Estimates, from a fitted model

# ML-estimated formation enthalpy [eV/atom]; ML-estimated thermal conductivity [W/m·K]; ML-estimated Debye θ [K]; ML-estimated thermal expansion coefficient [10⁻⁶/K]
ScTc₂MoAu₂: -0.24 17.9 280 8.7
Ti4N2O5: -2.7 4.54 700 8.9
CdPb: -0.02 50 95 30.5
Gd₄Co₁₄Si₃Os: -0.41 10.0 350 11.4
ErInO₃: -2.9 9.5 410 7.9
MgZn₂Cl₆: -1.7 1.55 210 22.8
Cs₈Nb₆O₁₉: -2.6 1.25 220 23.5
FeIO: -1.1 4.35 210 17.4
K₂TiI₆: -1.2 0.490 110 36.7
Pd₃W: -0.07 32.5 340 9.1
CuOsO2F2: -1.3 3.61 330 8.4
Al₃Ga₁₂As₁₆P: -0.46 8.1 340 6.3
Lu₄ZnO₇: -3.5 4.28 380 8.4
LiPtO: -1.2 17.2 280 14.8
Sr₂Cs₃Br₇: -2.3 0.71 140 35.3
Pt3Sb: -0.33 3.49 210 11.3
Mg₇MnGe₄: -0.30 2.51 370 18.2
NdTiO₃Cl: -3.4 2.37 390 9.1
TmP (thulium monophosphide): -1.7 9.8 350 9.8
Mn₅Au₃ (space group P4/ncc, No. 130): -0.16 36.2 280 15.3
SnZn (space group P6₃/mmc, No. 194): -0.02 63 200 22.2
Ba₃InN₃: -0.63 1.46 220 15.8
Tl₂ReAg₂F₈: -1.8 0.431 160 23.9
Rb3V2N3F22: -2.0 0.76 190 31.9